Learned estimates of DFT results for known or invented materials (not calculations).

an In0.125Ga0.875As/In0.4375Ga0.5625As0.8125Sb0.1875 heterostructure, strained to InP (001) was studied in ML-HSE06 with spin–orbit coupling (remark: this method failed a lab check), where its CBO (In0.4375Ga0.5625As0.8125Sb0.1875 − In0.125Ga0.875As) equals -0.06 eV.
Within ML-HSE06 with spin–orbit coupling, an AlAs0.875Sb0.125/MgSe0.6875Te0.3125 heterostructure, strained to GaSb (001) (remark: this method failed a lab check) is found to have a CBO (MgSe0.6875Te0.3125 − AlAs0.875Sb0.125) of 0.42 eV.
a GaAs0.125P0.875/GaAs0.25P0.75 heterostructure, strained to GaAs (001) was studied in ML-HSE06 with spin–orbit coupling (remark: this method failed a lab check), where its CBO (GaAs0.25P0.75 − GaAs0.125P0.875) equals 0.06 eV.
ZnS0.125Te0.875/Al0.625Ga0.375As0.4375Sb0.5625 on InP(110) was studied in ML-HSE06 with spin–orbit coupling (remark: this method failed a lab check), where its CBO (Al0.625Ga0.375As0.4375Sb0.5625 − ZnS0.125Te0.875) equals -0.19 eV.